ML estimates for known or invented materials (not simulated directly)

monoclinic AsHfPb$_2$S$_6$Tl (space group P2$_1$/c, monoclinic) by ML-r2SCAN (remark: without LO-TO splitting) -> maximum zone-center phonon frequency (no LO-TO splitting) 358 cm^-1